A fitted model's guesses for possibly hypothetical materials:

Compound	Symmetry	Theory	net spin moment [μB per atom]
Ca3Yb3ZnI14	P2/m	ML-r²SCAN+rVV10	0.013